Values estimated by a neural network for known or invented materials (not simulated directly):

Co2SbSe (P-6m2), neutral Se vacancy, Se-rich by ML-r2SCAN+rVV10 -> energy of formation 2.69 eV
Zr2BBi (P4/mmm), neutral Zr vacancy, Zr-rich by ML-DFT-r2SCAN -> energy of formation 3.34 eV